Surrogate-model predictions

Pt(111)/TiSi2(010) (C49 structure) interface by ML-predicted r2SCAN+rVV10 (remark: this method has passed no lab check, and failed one on pairs that react) → separation work 4.88 J/m²
Au(110)/ZrGe(110) stack by ML-predicted r2SCAN+rVV10 → ideal work of separation (W_sep) 2.43 J/m²
TmAu(110)/PdGa(110) stack by ML-predicted r2SCAN+rVV10 → ideal work of separation (W_sep) 2.86 J/m²
Ba2ZrO4(001)/Ca4Bi2O(001) stack by ML-predicted r2SCAN+rVV10 → ideal work of separation (W_sep) 0.63 J/m²
Al(100)/Mo2N(001) stack by ML-predicted r2SCAN+rVV10 → ideal work of separation (W_sep) 2.84 J/m²
Pm-3m Ti3AlN(110) on P-4m2 AlGaAs2(100) [zincblende (110)] by ML-predicted r2SCAN+rVV10 (remark: this method failed a lab check: work of separation) → ideal work of separation (W_sep) 3.4 J/m²
Cu(100)/Hf3Ge2(110) stack by ML-predicted r2SCAN+rVV10 → ideal work of separation (W_sep) 3.59 J/m²
Ga(010)/BeO(10−10) (wurtzite type) interface by ML-predicted r2SCAN+rVV10 (remark: this method failed a lab check: a work of adhesion's change between two substrates) → separation work 0.37 J/m²
I4/mmm VNi3(001) on Fd-3m Ge(111) by ML-predicted r2SCAN+rVV10 (remark: this method failed a lab check: work of separation) → ideal work of separation (W_sep) 3.16 J/m²
ThSe(100)/TiO2(100) [P42/mnm] stack by ML-predicted r2SCAN+rVV10 (remark: this method failed a lab check: work of separation) → ideal work of separation (W_sep) 1.66 J/m²
Ti5Al2C3(0001)/BaCO3(100) stack by ML-predicted r2SCAN+rVV10 (remark: this method failed a lab check: work of separation) → ideal work of separation (W_sep) 1.53 J/m²
Cu2SnTe3(101)/ThS2(001) stack by ML-predicted r2SCAN+rVV10 (remark: this method failed a lab check: work of separation) → ideal work of separation (W_sep) 0.76 J/m²
Fm-3m Mg2Sn(110) on Fm-3m CaF2(110) by ML-predicted r2SCAN+rVV10 → ideal work of separation (W_sep) 0.71 J/m²
Rh2P(110)/MoC(10-10) stack by ML-predicted r2SCAN+rVV10 → ideal work of separation (W_sep) 3.72 J/m²
ZrTe3(001)/Pt2Si3(10-10) stack by ML-predicted r2SCAN+rVV10 → ideal work of separation (W_sep) 0.64 J/m²
Zr2Ni(101)/Cs(110) stack by ML-predicted r2SCAN+rVV10 → ideal work of separation (W_sep) 0.73 J/m²